Surrogate-model predictions for materials that may not exist (not calculations).

crystal	space group	case	method	remark	trap level E_t − E_v (+1/0) [eV]
BiInLi8Te7	Cmcm, no. 63	Yb replacing Li	ML-r2SCAN+rVV10 with HSE06 band edges	further charges may be stable	1.57
Ca4O22RhSn4Ta5	P21/c, no. 14	F replacing O	ML-r2SCAN with HSE06 band edges	further charges may be stable	2.05
germanium dioxide (GeO2)	P3121, no. 152	Nb replacing O	ML-HSE06 hybrid DFT	further charges may be stable	3.99
Al2HgTe4	I-4, no. 82	Te antisite on the Hg site	ML-r2SCAN+rVV10 with HSE06 band edges	further charges may be stable	0.53